Learned estimates of DFT results for possibly hypothetical materials

We ran ML-r²SCAN on Cr₂ULi₂O₁₀ (P1̄, No. 2) and found that its Fröhlich coupling constant α for electrons is 11.0.